{"compound": "YAl3(ScO3)4", "space_group": "R32", "method": "ML-r2SCAN+rVV10", "magnetization M [Bohr magnetons per atom]": 0.00}
{"compound": "MgBeSi₂As₄", "space_group": "I4̄", "method": "ML-r2SCAN meta-GGA", "magnetization M [Bohr magnetons per atom]": 0.00}
{"compound": "C₇H₈ICuNO", "space_group": "P1̄", "method": "ML-r2SCAN+rVV10", "magnetization M [Bohr magnetons per atom]": 0.00}
{"compound": "Rb₇Nb₄Se₁₄", "space_group": "C2/m", "method": "ML-r2SCAN+rVV10", "magnetization M [Bohr magnetons per atom]": 0.00}
{"compound": "Ag₂CoCr₂S₆", "space_group": "C2/m", "method": "ML-r2SCAN meta-GGA", "magnetization M [Bohr magnetons per atom]": 0.00}
{"compound": "CsSm₂CuS₄", "space_group": "Cmcm", "method": "ML-r2SCAN meta-GGA", "remark": "4f moments left out", "magnetization M [Bohr magnetons per atom]": 0.00}
{"compound": "CaMg2Al2N4", "space_group": "Cm", "method": "ML-r2SCAN meta-GGA", "magnetization M [Bohr magnetons per atom]": 0.00}
{"compound": "Fe₂ReNi₆H₉", "space_group": "P3̄1m", "method": "ML-r2SCAN meta-GGA", "magnetization M [Bohr magnetons per atom]": 0.00}
{"compound": "CTi2SnO6", "space_group": "Amm2", "method": "ML-r2SCAN+U", "magnetization M [Bohr magnetons per atom]": 0.00}
{"compound": "Sc₄GeTe₂S", "space_group": "P2/m", "method": "ML-r2SCAN+rVV10", "magnetization M [Bohr magnetons per atom]": 0.00}
{"compound": "Ba4HfIr2O12", "space_group": "P-6", "method": "ML-r2SCAN meta-GGA", "magnetization M [Bohr magnetons per atom]": 0.00}
{"compound": "Na2Ir3", "space_group": "Immm", "method": "ML-r2SCAN+rVV10", "magnetization M [Bohr magnetons per atom]": 0.00}
{"compound": "ScNbCo6", "space_group": "P63/mmc", "method": "ML-MS2", "magnetization M [Bohr magnetons per atom]": 0.38}
{"compound": "SrV(PO4)2", "space_group": "P-1", "method": "ML-r2SCAN+U", "magnetization M [Bohr magnetons per atom]": 0.07}
{"compound": "NaCsTe", "space_group": "Pnma", "method": "ML-r2SCAN+rVV10", "magnetization M [Bohr magnetons per atom]": 0.00}
{"compound": "ZnInPTe", "space_group": "P3m1", "method": "ML-r2SCAN+rVV10", "magnetization M [Bohr magnetons per atom]": 0.00}